ML-RPBE predicts that the (111) facet of Pd6Cu2S in No. 225 has an O adsorption energy (RPBE) of 1.3 eV.
ML-RPBE gives the (001) surface of Ni3Mg4Ge in I4/mmm a H adsorption energy (RPBE) of -0.2 eV.
ML-RPBE gives the (110) facet of HfY4S4 in No. 76 a H adsorption energy (RPBE) of -0.8 eV.
an ML model of the study of adsorption in HSE06+D4 (starting from r2SCAN's structures) gives the (11-2) facet of InZrGa4 in No. 12 an energy change on sulfur adsorption using the HSE06 hybrid functional with Grimme's D4 dispersion of -1.6 eV.
ML-RPBE gives the (100) facet of SrYGa3 in No. 63 a N adsorption energy (RPBE) of -0.9 eV.
an ML model of the study of adsorption in HSE06 (starting from r2SCAN's structures) gives the (1-22) facet of Nb2IBr2ClO2 in No. 2 a ΔE_ads(CO) at the HSE06 level of -0.2 eV.
an ML model of the study of adsorption in HSE06+D4 (starting from r2SCAN+rVV10's structures) predicts that the (0001) facet of Ca4In(SH)S5 in No. 156 has an energy of adsorption of CO from the D4-corrected HSE06 hybrid functional of -0.3 eV.
ML-RPBE predicts that the (112) facet of Y3PdGa12 in No. 123 has a RPBE Ead(OH) of -0.8 eV.
ML-RPBE gives the (110) surface of CuHgZnAlTe4 in I-4 an O adsorption energy (RPBE) of 0.5 eV.
ML-RPBE gives the (011) surface of MoNb in Pmma a RPBE Ead(OOH) of 2.1 eV.
ML-r2SCAN meta-GGA predicts that the (110) facet of Ni8Au in No. 139 has a DFT-r2SCAN adsorption energy of atomic hydrogen of -0.6 eV.
ML-RPBE predicts that the (111) facet of Ni3Al (trinickel aluminide) in No. 221 has an O adsorption energy (RPBE) of 0.0 eV.
ML-RPBE gives the (001) surface of CAu7 in I4/mmm a H adsorption energy (RPBE) of 0.1 eV.
ML-r2SCAN meta-GGA gives the (10-12) facet of HfZr3 in No. 194 a DFT-r2SCAN adsorption energy of atomic fluorine of -3.0 eV.
ML-RPBE gives the (11-22) surface of Ge8CN7 in P63/mmc a Cl adsorption energy (RPBE) of -1.0 eV.
an ML model of the study of adsorption in HSE06 (starting from r2SCAN's structures) predicts that the (110) facet of Rh2Be2Zn in No. 139 has an O adsorption energy (HSE06) of -0.5 eV.
ML-RPBE predicts that the (001) facet of Ni34Zn12N11 in No. 38 has a H adsorption energy (RPBE) of -0.2 eV.
ML-RPBE gives the (100) facet of Cu2HgGeTe2S2 in No. 5 a H adsorption energy (RPBE) of 0.8 eV.
an ML model of the study of adsorption in HSE06 (starting from r2SCAN+rVV10's structures) gives the (110) facet of CdIn2SnN4 in No. 31 an O adsorption energy (HSE06) of 2.3 eV.
ML-RPBE gives the (10-10) facet of W3ZrN4 in No. 194 a C adsorption energy (RPBE) of 1.8 eV.
an ML model of the study of adsorption in HSE06+D4 (starting from r2SCAN's structures) gives the (110) facet of In2GeTe in No. 122 an energy change on hydrogen adsorption using the HSE06 hybrid functional with Grimme's D4 dispersion of 0.1 eV.
ML-r2SCAN meta-GGA gives the (010) facet of Ta5Pd5Cu2Au8 in No. 13 a DFT-r2SCAN adsorption energy of atomic hydrogen of -0.2 eV.
ML-RPBE gives the (112) surface of KYSnO4 in Pnma a H adsorption energy (RPBE) of -0.3 eV.
ML-RPBE predicts that the (001) facet of Mn2Co2Ni2AsGe in No. 38 has a C adsorption energy (RPBE) of 1.7 eV.